Surrogate-model predictions

estimated r²SCAN predicts that Be_i migration in zincblende ZnS (2+ charge state) has a migration barrier of 0.84 eV.
ML-estimated r²SCAN predicts that I_i migration in hexagonal La2O3 (1+ charge state) has a migration barrier of 0.94 eV.
estimated HSE predicts that Ge on C's site next to interstitial Cl in C [Fd-3m] has a binding energy (positive if they attract) (Fermi level at the conduction band's bottom) of 0.51 eV.
surrogate HSE predicts that a Sn–Y defect pair (Sn_In–Y_In) in InP has a binding energy (positive if they attract) (Fermi level at mid-gap) of 0 eV.
ML-HSE gives a Ca–N defect pair (Ca_Hf–N_i) in ZrHfO4 [Pc] (compositionally ordered alloy) a binding energy (positive if they attract) (Fermi level at mid-gap) of 0.32 eV.
surrogate HSE predicts that a F–P defect pair (F_O–P_O) in monoclinic ZrO2 [P21/c] has a binding energy (positive if they attract) (between neutral defects) of 3.2 eV.
estimated r²SCAN gives migration of the Ni_Ta–V_Ta pair in rocksalt TaC a migration barrier of 4.15 eV.
ML-predicted HSE gives an Al–P defect pair (Al_Sc–P_Sc) in cubic Sc2O3 (remark: shallow levels aren't counted) a transition level below conduction band (+2/0) of 1.77 eV.